Machine-learning estimates, not calculations

1. cubic HoHg(100) on top of tetragonal NbP(001): ML-predicted r²SCAN+rVV10 work of separation 3.5 J m⁻²
2. tetragonal MoB(001) on top of TiSi2(111) (Fddd): ML-predicted r²SCAN+rVV10 work of separation 3.3 J m⁻²
3. cubic LaRh2(100) on top of cubic VIr3(100): ML-predicted r²SCAN+rVV10 work of separation 4.9 J m⁻²
4. orthorhombic Ni2Si(001) on top of tetragonal RbAlF4(100): ML-predicted r²SCAN+rVV10 (remark: this method failed a lab check: work of separation) work of separation 0.5 J m⁻²
5. cubic Pd3Sn(110) on top of rhombohedral RbHoO2(10-11): ML-predicted r²SCAN+rVV10 (remark: this method failed a lab check: work of separation) work of separation 1.1 J m⁻²
6. monoclinic Ni3Sn4(100) on top of tetragonal FePt(001): ML-predicted r²SCAN+rVV10 work of separation 3.6 J m⁻²
7. Fd-3m LaRh2(100) on R32 Ni3Se2(11-20): ML-predicted r²SCAN+rVV10 work of separation 2.9 J m⁻²
8. tetragonal ZrSiO4(110) on top of tetragonal RbAgO(110): ML-predicted r²SCAN+rVV10 work of separation 0.4 J m⁻²
9. cubic YZn(100) on top of hexagonal Ni3N(11-21): ML-predicted r²SCAN+rVV10 work of separation 3.9 J m⁻²
10. orthorhombic Ta5B6(010) on top of hexagonal ScB2(10-11): ML-predicted r²SCAN+rVV10 work of separation 4.7 J m⁻²
11. cubic CoSi(100) on top of cubic LaMg3(111): ML-predicted r²SCAN+rVV10 work of separation 2.7 J m⁻²
12. Fm-3m Pd(111) on P63/mmc Li3P(10-10): ML-predicted r²SCAN+rVV10 (remark: this method failed a lab check: work of separation) work of separation 1.9 J m⁻²
13. P6/mmm ThNi2(0001) on Im-3m W(100): ML-predicted r²SCAN+rVV10 work of separation 5.6 J m⁻²
14. cubic MgS(100) on top of orthorhombic LaAsTe(001): ML-predicted r²SCAN+rVV10 work of separation 0.6 J m⁻²
15. cubic Nb3Au(111) on top of cubic C(100): ML-predicted r²SCAN+rVV10 (remark: this method failed a lab check: work of separation) work of separation 6 J m⁻²
16. P63/mmc Cr2AlC(10-10) on P-4m2 AlGaAs2(100) [zincblende (110)]: ML-predicted r²SCAN+rVV10 (remark: this method failed a lab check: work of separation) work of separation 1.2 J m⁻²
17. rhombohedral Ba3As2O8(01-15) on top of cubic SrTiO3(100): ML-predicted r²SCAN+rVV10 work of separation 1.1 J m⁻²
18. P6/mmm YCu5(10-10) on Pnma Nb2C(100): ML-predicted r²SCAN+rVV10 work of separation 3.5 J m⁻²
19. orthorhombic MoGe2(101) on top of tetragonal Bi2O2Se(112): ML-predicted r²SCAN+rVV10 (remark: this method failed a lab check: work of separation) work of separation 1.2 J m⁻²
20. rhombohedral KLaO2(10-14) on top of cubic SrN2O6(110): ML-predicted r²SCAN+rVV10 work of separation 0.5 J m⁻²
21. cubic TbAs(100) on top of orthorhombic Sr3P4(100): ML-predicted r²SCAN+rVV10 (remark: this method failed a lab check: work of separation) work of separation 0.9 J m⁻²
22. hexagonal Zn(0001) on top of monoclinic Pt6Si5(001): ML-predicted r²SCAN+rVV10 work of separation 2.4 J m⁻²
23. cubic PdCu3(110) on top of orthorhombic CaPtO3(110): ML-predicted r²SCAN+rVV10 (remark: this method failed a lab check: work of separation) work of separation 2.8 J m⁻²
24. Fm-3m KI(110) on Cmc21 BaMgF4(010): ML-predicted r²SCAN+rVV10 work of separation 0.4 J m⁻²